{"compound": "Cs2UO4 (cesium uranate)", "space_group": "No. 139", "system": "(0 0 1) face", "method": "ML-r2SCAN meta-GGA", "estimated surface bandgap Eg [eV]": 2.01}
{"compound": "(1 1 1)-oriented CsSrBSe3 surface", "space_group": "No. 62", "method": "ML-r2SCAN meta-GGA", "estimated surface bandgap Eg [eV]": 2.11}
{"compound": "(1 0 1)-oriented SrLa4Al6O16 surface", "space_group": "No. 6", "method": "ML-r2SCAN meta-GGA", "estimated surface bandgap Eg [eV]": 3.82}
{"compound": "(2 0 1)-oriented KSr4SiS4 surface", "space_group": "No. 50", "method": "ML-r2SCAN+rVV10", "estimated surface bandgap Eg [eV]": 0.92}
{"compound": "(0 0 1)-oriented C7H14Cu2N4S2 surface", "space_group": "No. 2", "method": "ML-r2SCAN+rVV10", "estimated surface bandgap Eg [eV]": 2.53}
{"compound": "BaAgTeF", "space_group": "P4/nmm", "system": "(101) surface", "method": "ML-r2SCAN meta-GGA", "estimated surface bandgap Eg [eV]": 1.69}
{"compound": "(01-11)-oriented K2U(PO4)2 surface", "space_group": "No. 147", "method": "ML-r2SCAN+U", "estimated surface bandgap Eg [eV]": 1.62}
{"compound": "Ba2SrCaTe4", "space_group": "P2/m", "system": "(20-1) surface", "method": "ML-r2SCAN+rVV10", "estimated surface bandgap Eg [eV]": 1.82}